La2Np3Nb3S18 [P21] | ML-DFT-r2SCAN | gap to the next-higher conduction band 0.02 eV
Ac<sub>2</sub>LaRb<sub>3</sub>O<sub>6</sub> [C2/m] | ML-DFT-r2SCAN | gap to the next-higher conduction band 0.73 eV
SnInAgSe<sub>4</sub> [I-4] | ML-r2SCAN+rVV10 | gap to the next-higher conduction band 1.65 eV
Ag<sub>3</sub>Li<sub>9</sub>Se<sub>4</sub>S<sub>2</sub> [Ibam] | ML-DFT-r2SCAN | gap to the next-higher conduction band 0.69 eV
HfCuCl<sub>6</sub> [P-31c] | ML-r2SCAN+rVV10 | gap to the next-higher conduction band 0.05 eV
WK<sub>3</sub>O<sub>3</sub>N [Pmn2<sub>1</sub>] | ML-DFT-r2SCAN | gap to the next-higher conduction band 0.51 eV
AlFeBO<sub>4</sub> [Pnma] | ML-r2SCAN+rVV10 | gap to the next-higher conduction band 0.05 eV
RbScO2 [R-3m] | ML-r2SCAN+rVV10 | gap to the next-higher conduction band 2.20 eV
Ta<sub>3</sub>Sr<sub>3</sub>Rb<sub>3</sub>Se<sub>4</sub>S<sub>8</sub> [Cm] | ML-r2SCAN+rVV10 | gap to the next-higher conduction band 0.15 eV
Nb<sub>4</sub>SmLiO<sub>12</sub> [C2/c] | ML-DFT-r2SCAN | gap to the next-higher conduction band 0.01 eV
Ge4H9O3ReS [P212121] | ML-r2SCAN+rVV10 | gap to the next-higher conduction band 0.00 eV
TiHf<sub>2</sub>Y<sub>4</sub>GeO<sub>12</sub> [P2<sub>1</sub>/c] | ML-DFT-r2SCAN | gap to the next-higher conduction band 0.02 eV